Task: estimate the ML-r2SCAN+rVV10 with HSE06 band edges result for zinc-blende zinc telluride (100) on top of tetragonal copper zinc germanium selenide (001).
Answer: valence offset (film less substrate) 0.55 eV

Task: estimate the ML-r2SCAN+rVV10 with HSE06 band edges result for hexagonal gallium nitride (112̄0) on top of cubic magnesium sulfide (100).
Answer: valence offset (film less substrate) 0.12 eV

Task: estimate the ML-r2SCAN+rVV10 with HSE06 band edges result for cubic lead selenide (100) on top of cubic cesium lead fluoride (100).
Answer: valence offset (film less substrate) 0.94 eV

Task: estimate the ML-r2SCAN+rVV10 with HSE06 band edges result for rhombohedral aluminum fluoride (0001) on top of tetragonal copper indium sulfide (101).
Answer: valence offset (film less substrate) -6.31 eV

Q: What does ML-r2SCAN+rVV10 with HSE06 band edges give for cubic beryllium sulfide (110) on top of cubic carbon(110)?
A: The valence offset (film less substrate) is -1.07 eV.

Q: What does ML-r2SCAN+rVV10 with HSE06 band edges give for P63/mmc MoS2(0001) on Pn-3m SiC2N4(111), fit 3?
A: The valence offset (film less substrate) is 0.67 eV.

Q: What does ML-r2SCAN+rVV10 with HSE06 band edges give for hexagonal beryllium oxide (101̄0) on top of rhombohedral alumina(011̄2)?
A: The valence offset (film less substrate) is -0.04 eV.

Task: estimate the ML-r2SCAN+rVV10 with HSE06 band edges result for I-42d CuInS2(101) on Amm2 BaTiO3(100).
Answer: valence offset (film less substrate) 2.15 eV

Q: What does ML-r2SCAN+rVV10 with HSE06 band edges give for hexagonal silicon nitride (0001) on top of rhombohedral cadmium cyanamide (112̄0)?
A: The valence offset (film less substrate) is 0.58 eV.

Task: estimate the ML-r2SCAN+rVV10 with HSE06 band edges result for rhombohedral RbYS₂(0001) on top of monoclinic niobium pentoxide (100).
Answer: valence offset (film less substrate) 3.61 eV

Q: What does ML-r2SCAN+rVV10 with HSE06 band edges give for tetragonal AlInAs₂(100) [zincblende (110)] on top of tetragonal copper indium diselenide (101)?
A: The valence offset (film less substrate) is 0.05 eV.

Q: What does ML-r2SCAN+rVV10 with HSE06 band edges give for hexagonal aluminum nitride (101̄0) on top of orthorhombic AlInN₂(100) [wurtzite (11-20)], coincidence cell 2?
A: The valence offset (film less substrate) is -0.78 eV.

Task: estimate the ML-r2SCAN+rVV10 with HSE06 band edges result for Ruddlesden-Popper Ca₃Ti₂O₇(100) on top of X₁-La₂SiO₅(101̄).
Answer: valence offset (film less substrate) 0.40 eV

Task: estimate the ML-r2SCAN+rVV10 with HSE06 band edges result for ferroelectric orthorhombic zirconia(100) on top of antifluorite sodium oxide (111).
Answer: valence offset (film less substrate) -2.39 eV

Q: What does ML-r2SCAN+rVV10 with HSE06 band edges give for ferroelectric orthorhombic zirconia(100) on top of fluorite calcium fluoride (110)?
A: The valence offset (film less substrate) is 2.32 eV.

Task: estimate the ML-r2SCAN+rVV10 with HSE06 band edges result for P63/mmc MoSe2(0001) on R-3 ScCl3(0001).
Answer: valence offset (film less substrate) 3.59 eV

Task: estimate the ML-r2SCAN+rVV10 with HSE06 band edges result for cubic tin telluride (100) on top of hexagonal molybdenum diselenide (0001).
Answer: valence offset (film less substrate) 1.06 eV

Q: What does ML-r2SCAN+rVV10 with HSE06 band edges give for cubic copper(I) bromide (111)A on top of α-Rh₂O₃(0001)?
A: The valence offset (film less substrate) is 0.35 eV.

Q: What does ML-r2SCAN+rVV10 with HSE06 band edges give for antifluorite sodium oxide (110) on top of trigonal silica(011̄1)?
A: The valence offset (film less substrate) is 3.26 eV.

Q: What does ML-r2SCAN+rVV10 with HSE06 band edges give for cubic indium antimonide (110) on top of cubic beryllium sulfide (110)?
A: The valence offset (film less substrate) is 2.21 eV.

Q: What does ML-r2SCAN+rVV10 with HSE06 band edges give for tetragonal AlInP₂(112) [zincblende (110)] on top of monoclinic Ba₂Bi₂O₅(101̄)?
A: The valence offset (film less substrate) is 0.92 eV.

Task: estimate the ML-r2SCAN+rVV10 with HSE06 band edges result for P-3m1 Mg3Sb2(0001) on Fmmm Cs2P3(001).
Answer: valence offset (film less substrate) -0.02 eV

Task: estimate the ML-r2SCAN+rVV10 with HSE06 band edges result for rhombohedral RbNdS₂(101̄1) on top of cubic rubidium calcium fluoride (110) (remark: 4f levels left out).
Answer: valence offset (film less substrate) 4.22 eV

Task: estimate the ML-r2SCAN+rVV10 with HSE06 band edges result for rock-salt potassium fluoride (100) on top of tetragonal lead tetrafluoride (001).
Answer: valence offset (film less substrate) 2.66 eV